To the reader: each result here is what a machine-learned model estimates the named functional would give, not a calculation or measurement. Some random noise has been added.

The short answer is that the ML-HSE06 neutral-state binding energy for a vacant Se site immediately neighbouring B substituting for W in monolayer WSe2 is about 1.5 eV.
The ML-HSE06 number for the binding energy (energy released when two neutral defects form a neutral pair) of the Nb_i defect paired with Zn at a site normally held by Si at nearest-neighbour distance in zircon, ZrSiO4 is about 8.3 eV.
In ML-HSE06, the pair binding energy (energy of the isolated neutral defects minus that of the neutral pair) associated with the nearest-neighbour configuration of an interstitial W atom and an extra Mo atom between lattice sites in zinc-blende AlAs is 1.0 eV.
The ML-HSE06 binding energy (drop in energy from two distant neutral defects to one neutral pair) for the nearest-neighbour pair of a single Ni atom replacing Ga and one La atom in place of a host Ga atom in β-Ga2O3 is about 0.4 eV.
For Ge at a site normally held by Sr with the Zr_Ti substitutional defect as its nearest neighbour in SrTiO3 (remark: all defects neutral), the pair binding energy at the ML-HSE06 level of theory is 0.5 eV.
Checked the ML-HSE06 neutral-pair binding energy for the Be-on-Ti substitution directly beside Zn at an interstitial site in SrTiO3 and got 5.6 eV.
If ML-HSE06 is used for Pt at a site normally held by Mo adjacent to an extra Pd atom between lattice sites in bulk 2H-MoS2, the resulting defect binding energy (pair and separate parts all uncharged, positive means bound) is 1.3 eV.
Result for the nearest-neighbour pair of one Se atom in place of a host As atom and a single Cr atom replacing B in zinc-blende BAs (remark: all defects neutral), ML-HSE06 level, defect-defect binding energy: 1.1 eV.
The ML-HSE06 neutral complex binding energy for Sc occupying one Cd site and one Br atom in place of a host Te atom on neighbouring sites in zinc-blende CdTe is 0.3 eV.
